compound & symmetry & functional & birefringence \\
\hline
Ga₄V₂O₁₁ & P2₁/c & ML-HSE06 & 0.076 \\
Mn₂Si₄O₁₁ & P1̄ & ML-PBEsol+U & 0.228 \\
Ba₂N₇Br & Pmc2₁ & ML-r²SCAN and r²SCAN+rVV10 & 0.210 \\
Ge(SeO₃)₂ & P2₁/c & ML-HSE06 & 0.111 \\
K₃Nb₃O₆(AlO₃)₂ & Ima2 & ML-HSE06 & 0.046 \\
NiTi3V2(PO4)6 & R3 & ML-r²SCAN+U and HSE06 & 0.116 \\
AgBeFeF₆ & C2/c & ML-HSE06 & 0.029 \\
AuGaO₂ & P6₃/mmc & ML-HSE06 & 0.366 \\